Machine-learned estimates follow: all values approximate what the named method would give, and none is a calculation or measurement. Some random noise has been added.

As for the Sc_Si substitutional defect and a single Mg atom replacing Si in adjacent positions in the Si lattice, the pair dissociation energy (energy needed to split the neutral pair into isolated neutral defects) with surrogate HSE06 comes out at about 2.2 eV.
Within surrogate HSE06, the stepwise interstitial binding energy for interstitial Co attached to the dopant-decorated vacancy N3V in Ge (Fd-3m) (remark: all defects neutral) comes to about 1.7 eV.
Surrogate HSE06 predicts the defect-pair binding energy (all species neutral, positive for attraction) for As at a site normally held by Ge paired with Ba substituting for Ge at nearest-neighbour distance in germanium to be 1.7 eV.
For the complex binding energy (sum of the two neutral formation energies minus that of the neutral pair) for a complex of substitutional Ba on the Ge site and the Li_Ge substitutional defect at nearest-neighbour separation in SiGe, the surrogate HSE06 value is about 1.8 eV.
The surrogate HSE06 number for the defect-pair binding energy of H at an interstitial site next to Cu at a site normally held by Ge in germanium (remark: all defects neutral) is 1.5 eV.
Surrogate HSE06 | a vacancy decorated with three Zn and one B on adjacent substitutional sites in Ge | cluster binding energy (isolated neutral vacancy and dopants minus the neutral cluster) | 2.8 eV
Entry for an extra H atom between lattice sites trapped by the dopant-decorated vacancy BeV in Ge (Fd-3m) (remark: all defects neutral): surrogate HSE06 binding energy of the added interstitial = 1.76 eV.
With exchange and correlation described by surrogate HSE06, the interstitial trapping energy for an extra Au atom between lattice sites bound to a vacancy whose nearest neighbours include two Se in silicon (remark: all defects neutral) is 3.73 eV.
As for the nearest-neighbour pair of Ru at an interstitial site and a single Fe atom replacing Ge in SiGe (F-43m), the neutral-pair binding energy (positive when the pair is more stable than its separate neutral parts) with surrogate HSE06 comes out at 2.2 eV.
The table lists the surrogate HSE06 binding energy (energy released when two neutral defects form a neutral pair) for a single La atom replacing Si in the first coordination shell of P occupying one Ge site in SiGe (F-43m) as 2.26 eV.
For a single Mg atom replacing Si with Pt at an interstitial site as its nearest neighbour in SiGe, ordered as zinc blende (the real alloy is random), the complex binding energy (sum of the two neutral formation energies minus that of the neutral pair) expected from surrogate HSE06 is 1.59 eV.
Next is a complex of one vacancy and one In on adjoining lattice sites in silicon after capturing Na at an interstitial site, where surrogate HSE06 puts the incremental binding energy (separate cluster and interstitial minus the combined complex, all neutral) at 1.7 eV.
The surrogate HSE06 prediction for the neutral-pair binding energy of Au on the Ge sublattice with substitutional Ni on the Ge site as its nearest neighbour in Ge (Fd-3m) is 0.15 eV.
Estimated neutral-pair binding energy (positive when the pair is more stable than its separate neutral parts) for Ti at an interstitial site as a nearest neighbour of W at an interstitial site in Ge (Fd-3m) (surrogate HSE06): 0.87 eV.
